Learned estimates of DFT results for known or invented materials (not simulated directly):

Calculations on Mg3HfZn4 (I4/mmm) with ML-r2SCAN meta-GGA yield a dip position in the reflection spectrum of 496 nm.